Estimated by a model fitted to DFT

orthorhombic CaTi2O4(001)/cubic Fe(100) stack | ML-predicted r2SCAN+rVV10 | W_sep 2.51 J m⁻²
fcc Pd(111)/monoclinic MoO2(10-1) stack | ML-predicted r2SCAN+rVV10 | W_sep 1.79 J m⁻²
P63mc MoN(11-20) on P6/mmm SrAg5(0001) | ML-predicted r2SCAN+rVV10 | W_sep 2.5 J m⁻²
Fm-3m TaC(100) on Cmce Ga(001) | ML-predicted r2SCAN+rVV10 | W_sep 1.41 J m⁻²
CsCl-type PrHg(100)/cubic CdS(100) stack | ML-predicted r2SCAN+rVV10 (remark: this method failed a lab check: work of separation) | W_sep 2.52 J m⁻²
cubic YSb(100)/orthorhombic PtGe2(101) stack | ML-predicted r2SCAN+rVV10 | W_sep 1.68 J m⁻²
Ima2 Ba2In2O5(100) on Ibam SiSe2(010) | ML-predicted r2SCAN+rVV10 | W_sep 1.44 J m⁻²
hexagonal Ta4AlC3(0001)/hexagonal TaB2(10-11) stack | ML-predicted r2SCAN+rVV10 | W_sep 4.49 J m⁻²
Na(110)/Bi2O3(010) (bismite type) | ML-predicted r2SCAN+rVV10 (remark: this method failed a lab check: a work of adhesion's change between two substrates) | W_sep 0.61 J m⁻²
P42/n Zr3Si(100) on Pmmn Cu3Sn(001) | ML-predicted r2SCAN+rVV10 | W_sep 2.78 J m⁻²
orthorhombic HfSi(110)/cubic Ca(100) stack | ML-predicted r2SCAN+rVV10 | W_sep 1.65 J m⁻²
tetragonal NbPd3(001)/bcc Mo(111) stack | ML-predicted r2SCAN+rVV10 | W_sep 4.6 J m⁻²
Fm-3m Ir2P(110) on P-4m2 CdZnTe2(100) [zincblende (110)] | ML-predicted r2SCAN+rVV10 (remark: this method failed a lab check: work of separation) | W_sep 1.52 J m⁻²
CsCl-type ThTe(111)/fluorite-type PtIn2(111) stack | ML-predicted r2SCAN+rVV10 | W_sep 2.19 J m⁻²
tetragonal Mo5Si3(101)/rhombohedral Ba2PCl(0001) stack | ML-predicted r2SCAN+rVV10 (remark: this method failed a lab check: work of separation) | W_sep 0.87 J m⁻²
AlB2-type ThNi2(0001)/InSe(0001) (P-6m2) stack | ML-predicted r2SCAN+rVV10 (remark: this method failed a lab check: work of separation) | W_sep 2.09 J m⁻²